Calculated results with some random noise added

At the approximate r2SCAN level, Ti migration by the interstitial mechanism in Y2O3 (space group Ia-3) (bixbyite, charge +4) (remark: r2SCAN's barrier changed by -0.51 eV from the smaller supercell to the larger, so it may not be converged in the cell's size) shows an energy barrier for diffusion (excluding formation) (in all three dimensions) of 1.58 eV.
At the approximate r2SCAN level, interstitially diffusing Ge, q = +4 in In2O3 (bixbyite) (remark: r2SCAN's barrier changed by -0.67 eV from the smaller supercell to the larger, so it may not be converged in the cell's size) shows a migration barrier (in all three dimensions) of 1.26 eV.
At the approximate r2SCAN level, the interstitial Li atom in the +1 charge state in garnet Y3Al5O12 shows a kinetic barrier to long-range diffusion (in all three dimensions) of 0.54 eV.
According to approximate HSE06, O_i, q = 0 in SiC (4H) has a diffusion barrier (within the (0 0 1) plane) of 2.88 eV.
At the approximate r2SCAN level, Ca on interstitial sites carrying total charge +2 in ZnTe (space group F-43m) (zinc-blende) shows a migration barrier (in all three dimensions) of 1.5 eV.
According to approximate r2SCAN, interstitial Be diffusion in SnO2 (space group P42/mnm) (rutile, charge +2) has a migration energy (along [0 0 1]) of 1.18 eV.
According to approximate r2SCAN, the +1 state of P(i) in CdTe (space group F-43m) (zinc-blende) (remark: At the highest saddle the closed shell isn't the lowest electronic state) has a hopping barrier for long-range diffusion (in all three dimensions) of 0.72 eV.
According to approximate r2SCAN, vacancy-mediated Zr diffusion in GaN (space group P63mc) (wurtzite, on Ga's site, paired with a vacancy of Ga, charge -2) has a hopping barrier for long-range diffusion (in all three dimensions) of 3.05 eV.
At the approximate HSE06 level, Ge atom at an interstitial site [0] in YF3 (space group Pnma) (orthorhombic) shows an energy barrier for diffusion (excluding formation) (along [0 1 0]) of 0.41 eV.
According to approximate HSE06, interstitial Al in the +1 charge state in InP (space group F-43m) (zinc-blende) has a migration energy (in all three dimensions) of 1.08 eV.
At the approximate r2SCAN level, Ru(i)(0) in zinc-blende ZnSe (unpaired electrons: 2) shows a migration barrier (in all three dimensions) of 0.93 eV.
According to approximate r2SCAN, Cu_int, q = +1 in GaP (space group F-43m) (zinc-blende) has a migration barrier (in all three dimensions) of 0.54 eV.